Machine-learning estimates, not calculations

{"formula": "monoclinic HfO2", "sg": "P21/c", "case": "Fe on Hf's site next to interstitial vanadium (V, which isn't a vacancy)", "xc": "ML-predicted HSE06 hybrid DFT", "E_bind (positive means attraction) for Fermi level at the host's own trapped hole's level [eV]": -0.11}